Values estimated by a neural network for possibly hypothetical materials (not simulated directly).

ML-HSE06 run on (0001)-oriented rhombohedral BAl7O12 surface in #148, from the bulk band edges finished: ionization potential (IP) = 7.5 eV
ML-HSE06 run on Cs2MnSn3O8 in R3m, (11-23) surface, from the bulk band edges finished: ionization potential (IP) = 4.5 eV
ML-r2SCAN run on (110)-oriented monoclinic Zr3Ca2O8 surface in #12, from the bulk band edges finished: ionization potential (IP) = 6.6 eV
ML-r2SCAN run on (310)-oriented monoclinic C16H8Br2O4 surface in #15, from the bulk band edges finished: ionization potential (IP) = 5.9 eV
ML-r²SCAN+rVV10 run on S12H10Eu2O16 in P-1, (010) surface, from the bulk band edges finished: ionization potential (IP) = 6.3 eV
ML-r2SCAN run on (40-1)-oriented monoclinic Ti2In2O7 surface in #12, from the bulk band edges finished: ionization potential (IP) = 7.8 eV
ML-HSE06 run on (110)-oriented monoclinic V2SnO6 surface in #12, from the bulk band edges finished: ionization potential (IP) = 6.9 eV
ML-r2SCAN run on AgGe(PO4)2 in C2/m, (001) surface, from the bulk band edges finished: ionization potential (IP) = 6.8 eV
ML-HSE06 run on (211)-oriented tetragonal CdB2Ta4O16 surface in #128, from the bulk band edges finished: ionization potential (IP) = 8.2 eV
ML-r2SCAN run on (-211)-oriented triclinic Gd2B8O15 surface in #2, from the bulk band edges finished: ionization potential (IP) = 7.4 eV
ML-r²SCAN+rVV10 run on (11-20)-oriented rhombohedral DyInAsP surface in #160, from the bulk band edges (remark: 4f levels left out) finished: ionization potential (IP) = 4.4 eV
ML-r2SCAN run on (100)-oriented tetragonal CsHBr2 surface in #140, from the bulk band edges finished: ionization potential (IP) = 6.9 eV